ML-DFT (r2SCAN) predicts that a (11-20)-oriented Zr2Ru3Sb2 surface [R3m] (from the bulk band edges) has an ionisation energy of 3.93 eV.